Within ML-r2SCAN+rVV10, bilayer LiW2O2Br6 (remark: this method failed a lab check) is found to have an ideal work of separation of 0.243 J/m^2. Within ML-r2SCAN+rVV10, bilayer LuI2 (remark: this method failed a lab check) is found to have an ideal work of separation of 0.217 J/m^2. bilayer PtTe was studied in ML-r2SCAN+rVV10 (remark: this method failed a lab check), where its ideal work of separation equals 0.712 J/m^2. bilayer CrS2 was studied in ML-r2SCAN+rVV10 (remark: this method failed a lab check), where its ideal work of separation equals 0.387 J/m^2. bilayer BiBr3 was studied in ML-r2SCAN+rVV10 (remark: this method failed a lab check), where its ideal work of separation equals 0.179 J/m^2. Within ML-r2SCAN+rVV10, bilayer LaSe3 (remark: this method failed a lab check) is found to have an ideal work of separation of 0.343 J/m^2. bilayer HfTeS was studied in ML-r2SCAN+rVV10 (remark: this method failed a lab check), where its ideal work of separation equals 0.278 J/m^2. bilayer NbHf2Te3 was studied in ML-r2SCAN+rVV10 (remark: this method failed a lab check), where its ideal work of separation equals 0.440 J/m^2.